| compound | method | remark | result |
|---|---|---|---|
| β-In0.25Ga1.75O3/β-AlIn0.25Ga0.75O3 heterojunction (substrate: β-Ga2O3(010)) | an ML model of a dielectric-dependent hybrid + SOC | this method failed a lab check | valence-band edge of β-In0.25Ga1.75O3 above that of β-AlIn0.25Ga0.75O3 0.04 eV |
| AgNbO3/LaScO3 heterojunction (substrate: SrZr0.75Hf0.25O3(001)) | an ML model of a dielectric-dependent hybrid + SOC | this method failed a lab check | valence-band edge of AgNbO3 above that of LaScO3 0.85 eV |
| KTaO3/SrHf0.75Sn0.25O3 heterojunction (substrate: SrTiO3(001)) | an ML model of a dielectric-dependent hybrid + SOC | this method failed a lab check | valence-band edge of KTaO3 above that of SrHf0.75Sn0.25O3 0.22 eV |
| SrHf0.5Ti0.5O3/Sr0.5Pb0.5ZrO3 heterojunction (substrate: BiScO3(001)) | an ML model of a dielectric-dependent hybrid + SOC | this method failed a lab check | valence-band edge of SrHf0.5Ti0.5O3 above that of Sr0.5Pb0.5ZrO3 -1.05 eV |
| β-Al0.75Ga1.25O3/β-Al1.5In0.5O3 heterojunction (substrate: β-Al0.75In0.25GaO3(010)) | an ML model of a dielectric-dependent hybrid + SOC | this method failed a lab check | valence-band edge of β-Al0.75Ga1.25O3 above that of β-Al1.5In0.5O3 0.27 eV |
| K0.5Na0.5TaO3/K0.5Ag0.5SbO3 heterojunction (substrate: BaTiO3(001)) | an ML model of a dielectric-dependent hybrid + SOC | this method failed a lab check | valence-band edge of K0.5Na0.5TaO3 above that of K0.5Ag0.5SbO3 -0.62 eV |
| β-Al0.25In0.25Ga1.5O3/β-Al1.25In0.5Ga0.25O3 on β-AlGaO3(001) | an ML model of a dielectric-dependent hybrid + SOC | this method failed a lab check | valence-band edge of β-Al0.25In0.25Ga1.5O3 above that of β-Al1.25In0.5Ga0.25O3 0.09 eV |
| NaTaO3/La0.5Y0.5Al0.25Lu0.75O3 heterojunction (substrate: Ba0.5Pb0.5ZrO3(001)) | an ML model of a dielectric-dependent hybrid + SOC | this method failed a lab check | valence-band edge of NaTaO3 above that of La0.5Y0.5Al0.25Lu0.75O3 -0.11 eV |
| β-Al1.25Ga0.75O3/β-Al0.5Ga1.5O3 heterojunction (substrate: β-Ga2O3(−201)) | an ML model of a dielectric-dependent hybrid + SOC | this method failed a lab check | valence-band edge of β-Al1.25Ga0.75O3 above that of β-Al0.5Ga1.5O3 -0.24 eV |
| KTaO3/NaTa0.25Sb0.75O3 heterojunction (substrate: CaTiO3(001)) | an ML model of a dielectric-dependent hybrid + SOC | this method failed a lab check | valence-band edge of KTaO3 above that of NaTa0.25Sb0.75O3 0.61 eV |
| K0.5Ag0.5NbO3/PbHf0.5Ti0.5O3 on PrScO3(001) | an ML model of a dielectric-dependent hybrid + SOC | this method failed a lab check | valence-band edge of K0.5Ag0.5NbO3 above that of PbHf0.5Ti0.5O3 -0.55 eV |
| SrSnO3/K0.5Na0.5SbO3 heterojunction (substrate: Y0.5Bi0.5Sc0.5Lu0.5O3(001)) | an ML model of a dielectric-dependent hybrid + SOC | this method failed a lab check | valence-band edge of SrSnO3 above that of K0.5Na0.5SbO3 -0.17 eV |
| K0.5Na0.5TaO3/Ba0.5Pb0.5TiO3 heterojunction (substrate: KTa0.5Nb0.5O3(001)) | an ML model of a dielectric-dependent hybrid + SOC | this method failed a lab check | valence-band edge of K0.5Na0.5TaO3 above that of Ba0.5Pb0.5TiO3 -0.96 eV |
| BiScO3/CaSnO3 heterojunction (substrate: KTaO3(001)) | an ML model of a dielectric-dependent hybrid + SOC | this method failed a lab check | valence-band edge of BiScO3 above that of CaSnO3 1.59 eV |
| β-Ga2O3/β-In0.5Ga1.5O3 heterojunction (substrate: β-Ga2O3(001)) | an ML model of a dielectric-dependent hybrid + SOC | this method failed a lab check | valence-band edge of β-Ga2O3 above that of β-In0.5Ga1.5O3 -0.12 eV |
| PbHfO3/BaSn0.5Ge0.5O3 heterojunction (substrate: PbSnO3(001)) | an ML model of a dielectric-dependent hybrid + SOC | this method failed a lab check | valence-band edge of PbHfO3 above that of BaSn0.5Ge0.5O3 0.93 eV |
| K0.5Na0.5SbO3/Ca0.5Pb0.5SnO3 heterojunction (substrate: SrHfO3(001)) | an ML model of a dielectric-dependent hybrid + SOC | this method failed a lab check | valence-band edge of K0.5Na0.5SbO3 above that of Ca0.5Pb0.5SnO3 -0.89 eV |
| Sr0.5Pb0.5SnO3/LaAl0.5Y0.5O3 on SrSnO3(001) | an ML model of a dielectric-dependent hybrid + SOC | this method failed a lab check | valence-band edge of Sr0.5Pb0.5SnO3 above that of LaAl0.5Y0.5O3 0.49 eV |
| CaZr0.5Sn0.5O3/LaScO3 heterojunction (substrate: SrHf0.25Ti0.75O3(001)) | an ML model of a dielectric-dependent hybrid + SOC | this method failed a lab check | valence-band edge of CaZr0.5Sn0.5O3 above that of LaScO3 -0.80 eV |
| NaTa0.25Nb0.75O3/AgNb0.75Sb0.25O3 on LaScO3(001) | an ML model of a dielectric-dependent hybrid + SOC | this method failed a lab check | valence-band edge of NaTa0.25Nb0.75O3 above that of AgNb0.75Sb0.25O3 -0.34 eV |
| Na0.5Ag0.5TaO3/CaHfO3 heterojunction (substrate: BaTiO3(001)) | an ML model of a dielectric-dependent hybrid + SOC | this method failed a lab check | valence-band edge of Na0.5Ag0.5TaO3 above that of CaHfO3 0.81 eV |
| KTa0.75Nb0.25O3/BiAl0.5Sc0.5O3 heterojunction (substrate: SrZrO3(001)) | an ML model of a dielectric-dependent hybrid + SOC | this method failed a lab check | valence-band edge of KTa0.75Nb0.25O3 above that of BiAl0.5Sc0.5O3 -0.30 eV |
| PbHfO3/KTa0.5Sb0.5O3 heterojunction (substrate: AgNbO3(001)) | an ML model of a dielectric-dependent hybrid + SOC | this method failed a lab check | valence-band edge of PbHfO3 above that of KTa0.5Sb0.5O3 1.40 eV |
| Ba0.5Sr0.5HfO3/PbZr0.5Ti0.5O3 heterojunction (substrate: SrTiO3(001)) | an ML model of a dielectric-dependent hybrid + SOC | this method failed a lab check | valence-band edge of Ba0.5Sr0.5HfO3 above that of PbZr0.5Ti0.5O3 -1.34 eV |